ML estimates for known or invented materials (not calculations).

We ran ML-DFT-r2SCAN on Sr2Li18LaTaSe3O24 (C2) and found that its predicted band gap Eg is 2.96 eV.